CoNi₄Zn₂Si₈ in No. 87 by ML-r²SCAN → reflectance at 550 nm 44.5 %
Zn₂Ga₅Mg₅ in No. 12 by ML-r²SCAN → reflectance at 550 nm 78.5 %